Moreover, Li0.9Sc0.1C0.9 has an ML-estimated band gap E_g of 2.72 eV.
// AgGa$_{0.6}$In$_{0.4}$Se$_{2}$: ML-estimated band gap is 1.6 eV
Moreover, Cu$_{0.2}$Ag$_{0.3}$GePb$_{1.75}$S$_{4}$ has an ML-estimated band-gap energy of 1.42 eV.
ML-estimated bandgap of Cd$_{0.77}$Zn$_{0.23}$S at 300 K: 2.91 eV
Subject: Cd$_{0.7}$Zn$_{0.3}$O ML-estimated fundamental band gap
Hi, the value is 2.29 eV.
The ML-estimated band gap exhibited by Ba$_{2}$ZnPN is 1.3 electron volts.
Properties of the barium europium aluminum sulfide BaEuAlS4
ML-estimated bandgap: 2.3 electron volts
In what follows, the ML-estimated band-gap energy of Zn$_{0.9}$Mg$_{0.1}$CO$_{3}$ is taken as 6.5 electron-volts.